Surrogate-model predictions

NbP (101) (I41md)/Ba3SiO5 (112) (I4/mcm)
functional: surrogate r2SCAN+rVV10
remark: this method failed a lab check: work of separation
work of separation: 0.81 J/m²

CuAlO2 (01-12) (R-3m)/ZrO2 (100) (Pca21)
functional: surrogate r2SCAN+rVV10
work of separation: 1.05 J/m²

Al (100) (Fm-3m)/WN (10-10) (P-6m2)
functional: surrogate r2SCAN+rVV10
work of separation: 2.14 J/m²

Ta2O5 (100) (C2/c)/WSe2 (0001) (P63/mmc)
functional: surrogate r2SCAN+rVV10
work of separation: 0.41 J/m²